Estimates for ideal, clean interfaces

I41md TaAs(103) on Im-3m Ta(100)
functional: estimated r2SCAN+rVV10
ideal work of separation: 3.6 J/m^2

Ni₃S₂ (21-31) [R32] grown on V (100) [Im-3m]
functional: estimated r2SCAN+rVV10
ideal work of separation: 4.12 J/m^2

Tl(0001) on KBr(110) (rock salt structure)
functional: estimated r2SCAN+rVV10
remark: this method failed a lab check: a work of adhesion's change between two substrates
ideal work of separation: 0.3 J/m^2

HfGe₂ (021) [Cmcm] grown on LuPd (110) [Pm-3m]
functional: estimated r2SCAN+rVV10
ideal work of separation: 2.4 J/m^2

MgCu₂ (110) [Fd-3m] grown on CdS (110) [F-43m]
functional: estimated r2SCAN+rVV10
remark: this method failed a lab check: work of separation
ideal work of separation: 1.47 J/m^2

NbB (010) [Cmcm] grown on ZrSi₂ (021) [Cmcm]
functional: estimated r2SCAN+rVV10
ideal work of separation: 4.15 J/m^2

TiGa₃ (112) [I4/mmm] grown on Pd (110) [Fm-3m]
functional: estimated r2SCAN+rVV10
ideal work of separation: 3.95 J/m^2

LaRh₂ (100) [Fd-3m] grown on Cu₃Au (110) [Pm-3m]
functional: estimated r2SCAN+rVV10
ideal work of separation: 2.99 J/m^2

TiP₂S₆ (100) [Fdd2] grown on Cu₂ZnSnS₄ (100) [I-4]
functional: estimated r2SCAN+rVV10
ideal work of separation: 0.62 J/m^2

NiSb₂ (010) [Pnnm] grown on BaF₂ (110) [Fm-3m]
functional: estimated r2SCAN+rVV10
remark: this method failed a lab check: work of separation
ideal work of separation: 0.23 J/m^2

Au (111) [Fm-3m] grown on Bi₂O₂Se (112) [I4/mmm]
functional: estimated r2SCAN+rVV10
remark: this method failed a lab check: work of separation
ideal work of separation: 0.92 J/m^2

TiIr₃ (111) [Pm-3m] grown on SiS₂ (100) [Ibam]
functional: estimated r2SCAN+rVV10
remark: this method failed a lab check: work of separation
ideal work of separation: 1.74 J/m^2

MgB₂ (10-10) [P6/mmm] grown on InSe (0001) [R3m]
functional: estimated r2SCAN+rVV10
remark: this method failed a lab check: work of separation
ideal work of separation: 0.82 J/m^2

MnIr (112) [P4/mmm] grown on YZn (100) [Pm-3m]
functional: estimated r2SCAN+rVV10
ideal work of separation: 3.82 J/m^2

P63/mmc Zr(10-11) on C2/m AlNbO4(110)
functional: estimated r2SCAN+rVV10
remark: this method failed a lab check: work of separation
ideal work of separation: 2.73 J/m^2

ZrH₂ (112) [I4/mmm] grown on ZrO₂ (100) [Pca2₁]
functional: estimated r2SCAN+rVV10
remark: this method failed a lab check: work of separation
ideal work of separation: 1.56 J/m^2

Cmcm NbB(010) on P63/mmc Al5C3N(0001)
functional: estimated r2SCAN+rVV10
remark: this method failed a lab check: work of separation
ideal work of separation: 2.27 J/m^2

V₈N (100) [P4₂/mnm] grown on Ru (10-10) [P6₃/mmc]
functional: estimated r2SCAN+rVV10
ideal work of separation: 6.08 J/m^2

Pmmn Cu3Al(001) on Fm-3m CoSi2(111)
functional: estimated r2SCAN+rVV10
ideal work of separation: 2.67 J/m^2

BaAu₂P₄ (001) [Fddd] grown on CeO₂ (111) [Fm-3m]
functional: estimated r2SCAN+rVV10
ideal work of separation: 1.02 J/m^2

Pmn21 TaIrTe4(001) on Cmc21 Rb2S3(110)
functional: estimated r2SCAN+rVV10
remark: this method failed a lab check: work of separation
ideal work of separation: 0.27 J/m^2

AlSb (100) [F-43m] grown on TmNiSb (100) [F-43m]
functional: estimated r2SCAN+rVV10
ideal work of separation: 2.18 J/m^2

YSi₂ (11-20) [P6/mmm] grown on TiH₂ (101) [I4/mmm]
functional: estimated r2SCAN+rVV10
ideal work of separation: 1.5 J/m^2

MnBi (10-10) [P6₃/mmc] grown on CdS (11-20) [P6₃mc]
functional: estimated r2SCAN+rVV10
remark: this method failed a lab check: work of separation
ideal work of separation: 0.58 J/m^2